Output of a DFT surrogate for possibly hypothetical materials (not first-principles results)

Compound	Symmetry	Case	Method	Remark	Result
PdPtCuAl	P4/mmm	-	ML-r2SCAN, quasi-harmonic to first order	-	average linear CTE at 300 K (r2SCAN) 11.3 ppm/°C
HfOs/BP(001) Schottky contact	-	-	ML-DFT-r2SCAN	-	energy per unit interface area 1.36 J/m²
Nb3N2	Immm	(310) surface plane	ML-DFT-r2SCAN	-	r2SCAN-calculated oxygen adsorption energy ΔE_O -2.46 eV
β-AlGaO3/β-Al0.5In0.5GaO3 on β-Al0.75Ga1.25O3(−201)	-	-	an ML model of a dielectric-dependent hybrid + SOC	this method failed a lab check	conduction band offset E_c(second layer) − E_c(first layer) -0.87 eV